Surrogate-model predictions

{"formula": "polar orthorhombic HfO2", "case": "single Fe atom replacing Hf as a nearest neighbour of the C_i defect", "xc": "ML-HSE06", "binding energy for Fe_Hf(-2) + C_i(+4) → Fe_Hf–C_i(+2) [eV]": 3.18}
{"formula": "wurtzite GaN", "sg": "P63mc", "case": "C substituting for N next to La substituting for Ga", "xc": "ML-HSE06", "binding energy, neutral complex from neutral partners [eV]": 0.41}
{"formula": "monoclinic ZrO2", "case": "F_i-Li_i complex", "xc": "estimated HSE06", "Fermi-level-dependent binding energy at the host's own trapped hole's level [eV]": 0.09}
{"formula": "zinc-blende InP", "case": "Si substituting for In next to a F atom at an interstitial site", "xc": "ML-predicted HSE06", "binding energy (attraction positive) for Si_In(+1) + F_i(-1) → Si_In–F_i(0) [eV]": 0.5}
{"formula": "cubic BAs", "case": "complex of an extra, interstitial hydrogen atom and a Li_i interstitial", "xc": "ML-estimated HSE06", "association energy for H_i(0) + Li_i(+1) → H_i–Li_i(+1) [eV]": 0.39}
{"formula": "zinc-blende CdTe", "sg": "F-43m", "case": "substitutional Y on the Cd site as a nearest neighbour of an interstitial Fe atom", "xc": "ML-estimated HSE06", "binding energy of the complex formed via Y_Cd(+1) + Fe_i(+2) → Y_Cd–Fe_i(+3) [eV]": -0.48}
{"formula": "zinc-blende GaAs", "sg": "F-43m", "case": "one Mn atom in place of a host Ga atom in the first coordination shell of Hf at a site normally held by Ga", "xc": "ML-predicted HSE06", "binding energy at E_F = mid-gap [eV]": 0.39}
{"formula": "α-quartz SiO2", "case": "first-neighbour pair formed by the Li interstitial and substitutional K on the Si site", "xc": "surrogate HSE06", "binding energy (positive if they attract) (Fermi level at mid-gap) [eV]": 3.24}